| Compound | Space group | System | Method | Remark | Result |
|---|---|---|---|---|---|
| RbZn<sub>4</sub>Cu<sub>3</sub>Te<sub>8</sub>Au<sub>2</sub> | P-1, no. 2 | - | ML-HSE06 | - | predicted bandgap energy 1.0 eV |
| cubic GeTe (100)/NaCl (100) interface | - | - | ML-r2SCAN+rVV10 with HSE06 band edges | - | VBM of GeTe relative to NaCl 3.5 eV |
| Na<sub>2</sub>O (110)/CdZnTe<sub>2</sub> (100) [zincblende (110)] | - | - | ML-r2SCAN+rVV10 | this method failed a lab check | work of separation 0.9 J m-2 |
| Pt<sub>3</sub>Sn (111)/NbN (110) interface | - | - | ML-r2SCAN+rVV10 | this method failed a lab check | work of separation 3.2 J m-2 |
| Ba4Mg4Zr6Rh9 | Pm-3 | - | ML-r2SCAN | - | predicted bandgap energy 0.0 eV |
| dibarium stannate (Ba<sub>2</sub>SnO<sub>4</sub>) | I4/mmm, no. 139 | K at the Ba position (KBa), growth conditions most conducive to defect formation | ML-r2SCAN with HSE06 band edges | further charges may be stable | formation energy for E<sub>F</sub> in the middle of the band gap -0.1 eV |
| Bi<sub>5</sub>AuBa<sub>2</sub> | I4mm, no. 107 | (116) slab | ML-r2SCAN+rVV10 | - | workfunction 3.6 eV |
| MgCdTe<sub>2</sub> | Pna2<sub>1</sub>, no. 33 | (010) slab | ML-r2SCAN | - | VBM depth below vacuum 5.9 eV |
| NiAl(110) on SiO2(101) (α-cristobalite structure) | - | - | ML-r2SCAN+rVV10 with HSE06 band edges | - | Schottky barrier to the conduction band 3.9 eV |
| BP (110)/ZnAl<sub>2</sub>S<sub>4</sub> (110) interface | - | - | ML-r2SCAN+rVV10 with HSE06 band edges | - | VBM of BP relative to ZnAl<sub>2</sub>S<sub>4</sub> 1.4 eV |
| Sc<sub>4</sub>SeS<sub>4</sub> | Cm, no. 8 | - | ML-HSE06 | - | predicted bandgap energy 0.0 eV |
| AgNbO3/Y0.5Bi0.5ScO3 on Ba0.5Ca0.5Hf0.75Ge0.25O3(001) | - | - | an ML model of a dielectric-dependent hybrid + spin-orbit coupling | this method failed a lab check | CBM of Y<sub>0.5</sub>Bi<sub>0.5</sub>ScO<sub>3</sub> relative to AgNbO<sub>3</sub> 2.0 eV |